Formula, Space group, Method, Remark, Predicted electronic band gap [eV]
Ca4Be3(SeO4)F12, P-4m2, ML-HSE, -, 7.25
Ca2DyTaO6, P21/c, ML-DD-r²SCANH with spin-orbit coupling, 4f levels left out, 6.73
Ca2NiAlO5, Pnma, ML-HSE, -, 1.67
Ca3BeBi3F17, Cm, ML-HSE, -, 6.47
Li16Ag7Ce8KBr48, Fm-3m, ML-HSEsol, -, 3.74
GaSnGe, F-43m, ML-HSE, -, 0.00
C16H20F6Al6O2Re, P-1, ML-HSE, -, 2.51
Cs4SnH2Au2S10, I4mm, ML-HSE, -, 2.75
LiMgP, P63mc, ML-HSE, -, 2.33
SrGaAlS4, Fddd, ML-HSE, -, 4.10
KTi4Te3RhS4, R-3, ML-HSE, -, 0.18
K2ZnZrS4, Cm, ML-HSE, -, 1.76
potassium fluoroselenite, Pnma, ML-HSE, -, 5.23
InCuZnGeTe4, I-4, an ML model of an optimally tuned hybrid with spin-orbit coupling, -, 0.74
LaBS3, Pna21, ML-HSE, -, 3.45
AgSc(SeO4)2, C2/m, ML-HSE, -, 4.09
Ag2ScGaS4, I-4, an ML model of an optimally tuned hybrid with spin-orbit coupling, -, 3.25
ordered GaTe0.25Se0.75, Fmm2, ML-HSE, -, 1.55
Hg3In2Te6, R3, ML-DD-RSH-CAM with spin-orbit coupling, -, 0.88
InAl2As3, I-4m2, ML-HSE, -, 1.93
RaBaAlNbO6, F-43m, ML-HSE, -, 4.44
arsenic pentoxide, Ama2, ML-GW (G0W0 from r²SCAN), -, 4.81
BaCr2O(AsO4), P212121, ML-HSE, -, 3.43
Gd4Ti2Sb24O45, I23, ML-HSE, -, 3.13